## La4BiAlSe2 in P2/m
ML-r²SCAN+rVV10 results
formation energy: -1.5 eV/atom